Surrogate-model predictions

estimated HSE run on 2H-AlN, Ag_Al-Zn_Al pair finished: binding energy (positive if they attract) (Fermi level at the conduction band's bottom) = -1.01 eV
ML-estimated HSE run on baddeleyite (ZrO2), Si-on-O substitution next to the vanadium interstitial finished: binding energy (positive if they attract) (Si_O(-2) + vanadium_i(+1) → Si_O–vanadium_i(-1)) = 1.56 eV
ML-estimated HSE run on beta-Si3N4, C_Si-Sn_Si pair finished: binding energy (positive if they attract) (C_Si(+1) + Sn_Si(0) → C_Si–Sn_Si(+1)) = 0.6 eV
surrogate HSE run on monoclinic Ga2O3, Vac_Ga-Cu_i pair finished: binding energy (positive if they attract) (between neutral defects) = 6.49 eV
ML-HSE run on m-HfO2, Ba_Hf-Vac_Hf pair finished: binding energy (positive if they attract) (Ba_Hf(0) + v_Hf(0) → Ba_Hf–v_Hf(0)) = 2.66 eV
ML-estimated HSE run on Ge-I, Al_Ge-In_Ge pair finished: binding energy (positive if they attract) (Fermi level at the conduction band's bottom) = -0.64 eV
surrogate HSE run on monoclinic ZnGaInO4 in P2/m, Li_Ga-Sn_Ga pair, ordered alloy finished: binding energy (positive if they attract) (Li_Ga(-2) + Sn_Ga(+1) → Li_Ga–Sn_Ga(-1)) = 0.93 eV
surrogate HSE run on zinc-blende InP, Ca_In-In_i pair finished: binding energy (positive if they attract) (Ca_In(-1) + In_i(+1) → Ca_In–In_i(0)) = 0.63 eV
ML-estimated HSE run on zinc-blende SiGe in F-43m, Cu_i-H_i pair, ordered alloy finished: binding energy (positive if they attract) (Cu_i(+1) + H_i(-1) → Cu_i–H_i(0)) = 0.9 eV
ML-HSE run on 2H-WS2 in P6_3/mmc, Zn_W-K_i pair finished: binding energy (positive if they attract) (Fermi level at mid-gap) = 1.17 eV
ML-HSE run on HfZrO4 in Pc, Sc on Hf's site next to interstitial F, an ordered alloy finished: binding energy (positive if they attract) (between neutral defects) = 0.97 eV
surrogate HSE run on zinc-blende GaAs in F-43m, Fe_Ga-Na_Ga pair finished: binding energy (positive if they attract) (between neutral defects) = 0.36 eV
ML-predicted HSE run on hexagonal BN, N_B-Zr_B pair finished: binding energy (positive if they attract) (N_B(0) + Zr_B(0) → N_B–Zr_B(0)) = 1.82 eV
ML-HSE run on diamond cubic Si in Fd-3m, Se on Si's site next to interstitial F finished: binding energy (positive if they attract) (Fermi level at the valence band's top) = 0.05 eV
ML-HSE run on hexagonal La2O3 in P-3m1, Cl_O-N_i pair finished: binding energy (positive if they attract) (Cl_O(+1) + N_i(+3) → Cl_O–N_i(+4)) = 0.07 eV
estimated HSE run on C-type Y2O3, Te_O-Vac_Y pair finished: binding energy (positive if they attract) (Te_O(0) + v_Y(-1) → Te_O–v_Y(-1)) = 5.03 eV
ML-HSE run on 4H-SiC in P6_3mc, Sn_Si-N_i pair finished: binding energy (positive if they attract) (Sn_Si(0) + N_i(0) → Sn_Si–N_i(0)) = -0.21 eV
estimated HSE run on α-quartz SiO2 in P3221, C on O's site next to Se on O's site finished: binding energy (positive if they attract) (C_O(0) + Se_O(0) → C_O–Se_O(0)) = 1.01 eV
ML-predicted HSE run on α-SnO, La_Sn-Ti_Sn pair finished: binding energy (positive if they attract) (between neutral defects) = 0.11 eV
ML-HSE run on c-In2O3, P_O-F_i pair finished: binding energy (positive if they attract) (between neutral defects) = 2.09 eV
surrogate HSE run on alpha-Al2O3 in R-3c, Sn_Al-W_Al pair finished: binding energy (positive if they attract) (between neutral defects) = 0.86 eV
ML-HSE run on zinc-blende ZnS, Be_Zn-Hf_Zn pair finished: binding energy (positive if they attract) (between neutral defects) = 0.23 eV
ML-HSE run on ceria (CeO2), La_Ce-K_i pair finished: binding energy (positive if they attract) (between neutral defects) = 3.29 eV
ML-HSE run on zinc-blende ZnSe, Al_Zn-Si_Se pair finished: binding energy (positive if they attract) (Al_Zn(+1) + Si_Se(-2) → Al_Zn–Si_Se(-1)) = 1.22 eV
estimated HSE run on rutile SnO2 in P42/mnm, Sc on Sn's site next to Si on O's site finished: binding energy (positive if they attract) (Sc_Sn(-1) + Si_O(+6) → Sc_Sn–Si_O(+5)) = 3.87 eV
surrogate HSE run on antiferrodistortive TiSrO3, Si_Sr-Mn_i pair finished: binding energy (positive if they attract) (between neutral defects) = 0.61 eV
surrogate HSE run on hexagonal GaN, F_N-La_Ga pair finished: binding energy (positive if they attract) (F_N(0) + La_Ga(0) → F_N–La_Ga(0)) = 1.1 eV
ML-predicted HSE run on sinoite (Si2N2O), Ca_Si-Na_i pair finished: binding energy (positive if they attract) (between neutral defects) = 5.79 eV
estimated HSE run on CuAu-I ordered GaInAs2 in P-4m2, Al_In-Sn_Ga pair, ordered alloy finished: binding energy (positive if they attract) (Fermi level at the valence band's top) = 0 eV
estimated HSE run on hexagonal GeO2, N_O-Nb_Ge pair finished: binding energy (positive if they attract) (N_O(0) + Nb_Ge(+1) → N_O–Nb_Ge(+1)) = -0.07 eV